{"formula": "calcium pyroniobate on a SiGe substrate", "xc": "ML-r2SCAN with hybrid band edges", "remark": "a learned potential made the glass; this method failed a lab check", "conduction band offset of Ca2Nb2O7 with respect to SiGe [eV]": 1.25}
{"formula": "Sc0.9Mg0.1O1.45 on a gallium arsenide substrate", "xc": "ML-r2SCAN with hybrid band edges", "remark": "a learned potential made the glass; this method failed a lab check", "conduction band offset of Sc0.9Mg0.1O1.45 with respect to GaAs [eV]": 2.00}
{"formula": "amorphous Dy1O1.09N0.27 on 4H-SiC", "xc": "ML-r2SCAN with hybrid band edges", "remark": "a learned potential made the glass; this method failed a lab check; 4f levels left out", "conduction band offset of Dy1O1.09N0.27 with respect to 4H-SiC [eV]": -0.30}
{"formula": "AlxEr1−xN (x = 0.9) on a tungsten diselenide monolayer substrate", "xc": "ML-r2SCAN with hybrid band edges", "remark": "a learned potential made the glass; this method failed a lab check; 4f levels left out", "conduction band offset of Al0.9Er0.1N1 with respect to WSe2 [eV]": 0.98}
{"formula": "Dy2Zr2O7 on a molybdenum diselenide monolayer substrate", "xc": "ML-r2SCAN with hybrid band edges", "remark": "a learned potential made the glass; this method failed a lab check; 4f levels left out", "conduction band offset of Dy2Zr2O7 with respect to MoSe2 [eV]": 2.49}
{"formula": "Y0.5B0.5O1.09N0.27 on a SiGe3 substrate", "xc": "ML-r2SCAN with hybrid band edges", "remark": "a learned potential made the glass; this method failed a lab check", "conduction band offset of Y0.5B0.5O1.09N0.27 with respect to SiGe3 [eV]": 2.65}
{"formula": "Zr0.9Si0.1O1.22N0.52 on a gallium nitride substrate", "xc": "ML-r2SCAN with hybrid band edges", "remark": "a learned potential made the glass; this method failed a lab check", "conduction band offset of Zr0.9Si0.1O1.22N0.52 with respect to GaN [eV]": 0.82}
{"formula": "amorphous Y0.7Al0.3S1.5 on 4H-SiC", "xc": "ML-r2SCAN with hybrid band edges", "remark": "a learned potential made the glass; this method failed a lab check", "conduction band offset of Y0.7Al0.3S1.5 with respect to 4H-SiC [eV]": 0.25}
{"formula": "TiO1.45N0.36 on a Ga2AsP substrate", "xc": "ML-r2SCAN with hybrid band edges", "remark": "a learned potential made the glass; this method failed a lab check", "conduction band offset of Ti1O1.45N0.36 with respect to Ga2AsP [eV]": -0.09}
{"formula": "Ca0.9Hf0.1O1.1 on a silicon substrate", "xc": "ML-r2SCAN with hybrid band edges", "remark": "a learned potential made the glass; this method failed a lab check", "conduction band offset of Ca0.9Hf0.1O1.1 with respect to Si [eV]": 1.16}
{"formula": "Mg0.7Zr0.3O1.3 on a 4H-SiC substrate", "xc": "ML-r2SCAN with hybrid band edges", "remark": "a learned potential made the glass; this method failed a lab check", "conduction band offset of Mg0.7Zr0.3O1.3 with respect to 4H-SiC [eV]": 0.36}
{"formula": "Sc0.9Ba0.1O1.45 on a gallium nitride substrate", "xc": "ML-r2SCAN with hybrid band edges", "remark": "a learned potential made the glass; this method failed a lab check", "conduction band offset of Sc0.9Ba0.1O1.45 with respect to GaN [eV]": 1.83}
{"formula": "amorphous Si1O0.8N0.8 on monolayer WS2", "xc": "ML-r2SCAN with hybrid band edges", "remark": "a learned potential made the glass; this method failed a lab check", "conduction band offset of Si1O0.8N0.8 with respect to WS2 [eV]": 2.13}
{"formula": "amorphous Hf0.9B0.1O1.95 on 4H-SiC", "xc": "ML-r2SCAN with hybrid band edges", "remark": "a learned potential made the glass; this method failed a lab check", "conduction band offset of Hf0.9B0.1O1.95 with respect to 4H-SiC [eV]": 1.00}
{"formula": "amorphous Mg1Te0.73N0.18 on Si", "xc": "ML-r2SCAN with hybrid band edges", "remark": "a learned potential made the glass; this method failed a lab check", "conduction band offset of Mg1Te0.73N0.18 with respect to Si [eV]": 1.23}
{"formula": "Ta0.9Al0.1O2.4 on an InGaAs2 substrate", "xc": "ML-r2SCAN with hybrid band edges", "remark": "a learned potential made the glass; this method failed a lab check", "conduction band offset of Ta0.9Al0.1O2.4 with respect to InGaAs2 [eV]": 2.07}